Machine-learning estimates, not calculations

When orthorhombic ZrSi2(001) on top of orthorhombic CuSbS2(100) is calculated with surrogate r²SCAN+rVV10 (remark: this method failed a lab check: work of separation), the work of separation is 1.47 J/m².
We ran surrogate r²SCAN+rVV10 on Fd-3m Bi2Ir2O7(111) on Fm-3m Cs2PbCl6(111) (remark: this method failed a lab check: work of separation) and found that its work of separation is 1.34 J/m².
When hexagonal WB2(10-12) on top of orthorhombic Nb2C(100) is calculated with surrogate r²SCAN+rVV10, the work of separation is 4.44 J/m².
We ran surrogate r²SCAN+rVV10 on C2/c Ta6S(001) on Pnma Ni2Ge(001) and found that its work of separation is 5.14 J/m².
When monoclinic Co2Al9(001) on top of hexagonal AlB2(10-12) is calculated with surrogate r²SCAN+rVV10, the work of separation is 3.07 J/m².
When Fm-3m Al(110) on Pnnm PtGe2(110) is calculated with surrogate r²SCAN+rVV10, the work of separation is 1.84 J/m².
We ran surrogate r²SCAN+rVV10 on cubic ZnSe(111)B on top of rhombohedral Bi2Te3(0001) and found that its work of separation is 0.41 J/m².
When tetragonal CoPt(100) on top of orthorhombic BaMgF4(010) is calculated with surrogate r²SCAN+rVV10 (remark: this method failed a lab check: work of separation), the work of separation is 0.5 J/m².
When cubic Cu(100) on top of rhombohedral IrF3(10-14) is calculated with surrogate r²SCAN+rVV10 (remark: this method failed a lab check: work of separation), the work of separation is 2.59 J/m².
When P63/mmc Ti2GaN(0001) on Pmn21 AgCu2PS4(010) is calculated with surrogate r²SCAN+rVV10 (remark: this method failed a lab check: work of separation), the work of separation is 3.51 J/m².
We ran surrogate r²SCAN+rVV10 on R-3m RbDyO2(10-14) on R-3m CdCl2(0001) and found that its work of separation is 0.37 J/m².
When P63/mmc Ti3SiC2(0001) on Pm-3m LaZn(110) is calculated with surrogate r²SCAN+rVV10, the work of separation is 3.02 J/m².